A fitted model's guesses (not first-principles results).

* MgSi$_7$C$_7$ (space group P3m1): ML-r2SCAN electronic permittivity 6.88
* BiInO$_3$ (space group Pnma): ML-r2SCAN electronic permittivity 5.82